| Compound | Symmetry | Case | Theory | Remark | Result |
|---|---|---|---|---|---|
| Hg0.375Cd0.625S0.3125Se0.6875/GaSb grown on GaSb(110) | - | - | ML-HSE06 + SOC | this method failed a lab check | valence band offset (Hg0.375Cd0.625S0.3125Se0.6875 relative to GaSb) -1.2 eV |
| AlSiTe3 | P-31m | - | ML-r2SCAN | - | valence-band hole effective mass 0.6 m_e |
| sodium lanthanum chloride (Na3La5Cl18) | P-6 | - | ML-r2SCAN+rVV10 | - | G-modulus 18 GPa |
| Na–Sb–Te–Se glass (17 at.% Na, 21 at.% Sb, 20 at.% Te and 42 at.% Se) | - | - | ML-r2SCAN+rVV10 | a learned potential made the glass | mass density 5.1 g/cm3 |
| BiWOx glass (Bi:W = 82:18) | - | - | ML-r2SCAN+rVV10 | a learned potential made the glass | Young's modulus 42 GPa |
| NbRh3/Ge (111) | - | - | ML-r2SCAN with HSE06 band edges | this method failed a lab check | Φ_Bn 0.6 eV |
| hafnium tin oxide (Hf3SnO8) | P1 | - | ML-r2SCAN and HSE06 | - | optical dielectric constant 4.2 |
| CsRbNa2Ta4O12 | P4/mmm | 300 K | ML-r2SCAN | - | κ_L (isotopically pure) 4 W/mK |
| SrSc3Al3Ge4C6 | P21 | - | ML-r2SCAN | - | predicted band gap E_g 0.0 eV |
| MnGa2 | P4/mmm | - | ML-r2SCAN | without LO-TO splitting | highest Γ-point phonon frequency 288 1/cm |
| Ga–Ge–As–Te glass (6 at.% Ga, 43 at.% Ge, 5 at.% As and 46 at.% Te) | - | - | ML-r2SCAN with HSE06's shift | a learned potential made the glass; this method failed a lab check | predicted Tauc optical gap 0.4 eV |
| Th2SiS | I41/amd | - | ML-r2SCAN | - | average linear thermal expansion coefficient at 300 K 8 ppm/K |